Surrogate-model predictions (not calculations).

Ga0.875Al0.125As/Al0.3125In0.6875P grown on InP(001)
functional: ML-HSE06 + spin-orbit coupling
remark: this method failed a lab check
valence band step from In0.6875Al0.3125P to Al0.125Ga0.875As: 0.6 eV

MoOs on amorphous Al2O3 with 4.5 O/nm² between them
functional: ML-r²SCAN
remark: a learned potential made the glass
W_sep (unrelaxed): 2.2 J/m^2

La [P6_3/mmc, no. 194], Ir at infinite dilution
functional: ML-r²SCAN
solution energy E_sol (elemental solute reference): -0.8 eV

Al3Sc(111) on W2C(111) (ζ-Fe2N structure)
functional: ML-r2SCAN+rVV10
remark: this method failed a lab check
work of interfacial separation per unit area: 3.1 J/m^2

SiO2–HfO2–MgO glass (44 mol% SiO2, 39 mol% HfO2, 17 mol% MgO)
functional: ML-r2SCAN+rVV10
remark: a learned potential made the glass
Young's modulus E: 102 GPa

La3Mg4Ge4 [Immm, no. 71], one germanium and one magnesium atom with their lattice sites swapped, charge: 0
functional: ML-r²SCAN
ΔE for site exchange of a nearby atom pair: 1.7 eV

SrSnO3/NaNbO3 grown on LaScO3(001)
functional: an ML model of a dielectric-dependent hybrid + spin-orbit coupling
remark: this method failed a lab check
valence band step from NaNbO3 to SrSnO3: -0.8 eV

Ca5Bi3 [Pnma, no. 62]
functional: ML-r2SCAN, quasi-harmonic to first order
average linear CTE at 300 K (r2SCAN): 18 ×10⁻⁶ K⁻¹